Surrogate-model predictions

Q: What does estimated HSE06 give for a single Zn atom replacing Ge in the first coordination shell of substitutional Na on the Ge site in Ge-I (remark: shallow levels aren't counted)?
A: The thermodynamic 0/-1 level above the valence band is 0.21 eV.